Machine-learning estimates, not calculations

{"compound": "Au(111) on MgCO3(10−14) (calcite structure)", "method": "ML-predicted r2SCAN+rVV10", "remark": "this method failed a lab check: a work of adhesion's change between two substrates", "work of separation [J/m²]": 0.45}
{"compound": "P6/mmm HfB2(10-11) on I-42m V3S(110)", "method": "ML-predicted r2SCAN+rVV10", "work of separation [J/m²]": 4.06}
{"compound": "P4/mmm CuAu (001) on a Pm-3m praseodymium hexaboride (111) substrate", "method": "ML-predicted r2SCAN+rVV10", "work of separation [J/m²]": 2.5}
{"compound": "Fm-3m copper (100) on a P-3m1 CaMg2As2 (10-11) substrate", "method": "ML-predicted r2SCAN+rVV10", "remark": "this method failed a lab check: work of separation", "work of separation [J/m²]": 1.34}
{"compound": "P42/mnm TaO2(100) on Fm-3m VH2(111)", "method": "ML-predicted r2SCAN+rVV10", "work of separation [J/m²]": 1.77}
{"compound": "P6_3/mmc vanadium aluminum carbide (0001) on a P-3m1 magnesium bromide (0001) substrate", "method": "ML-predicted r2SCAN+rVV10", "remark": "this method failed a lab check: work of separation", "work of separation [J/m²]": 0.31}
{"compound": "Pmmn Cu3Sn (001) on an I4/m Nb5Se4 (110) substrate", "method": "ML-predicted r2SCAN+rVV10", "work of separation [J/m²]": 1.15}
{"compound": "P63/mmc Pt2B(10-10) on Im-3m Ta(110)", "method": "ML-predicted r2SCAN+rVV10", "work of separation [J/m²]": 4.97}
{"compound": "I4_1/a strontium tungstate (001) on a P-43m copper niobium selenide (100) substrate", "method": "ML-predicted r2SCAN+rVV10", "work of separation [J/m²]": 0.62}
{"compound": "Fd-3m YIr2 (100) on a P-43m copper tantalum sulfide (100) substrate", "method": "ML-predicted r2SCAN+rVV10", "remark": "this method failed a lab check: work of separation", "work of separation [J/m²]": 2.26}
{"compound": "Rh(001) on MoN(0001) (δ-MoN structure)", "method": "ML-predicted r2SCAN+rVV10", "remark": "this method has passed no lab check, and failed one on pairs that react", "work of separation [J/m²]": 3.88}
{"compound": "P4_2/mnm iridium oxide (100) on a R-3m SnSb2Te4 (0001) substrate", "method": "ML-predicted r2SCAN+rVV10", "remark": "this method failed a lab check: work of separation", "work of separation [J/m²]": 0.93}